Within ML-r²SCAN+rVV10, 1L MoSe$_2$ in contact with NiTe$_2$ is found to have an energy per unit area to separate the interface into unrelaxed slabs of 0.30 J/m².

Within ML-r²SCAN+rVV10, 1L HfS$_2$ in contact with Cu$_3$Au(111) is found to have an energy per unit area to separate the interface into unrelaxed slabs of 0.80 J/m².

monolayer Bi2Se3 on 1T-TaS2 was studied in ML-r²SCAN+rVV10, where its energy per unit area to separate the interface into unrelaxed slabs equals 0.27 J/m².

monolayer WS2 on Hf(0001) was studied in ML-r²SCAN+rVV10, where its energy per unit area to separate the interface into unrelaxed slabs equals 2.57 J/m².